Q: What does ML-r2SCAN+rVV10 give for amorphous Si55Y45 oxide (remark: a learned potential made the glass)?
A: The density is 3.76 g/cm³.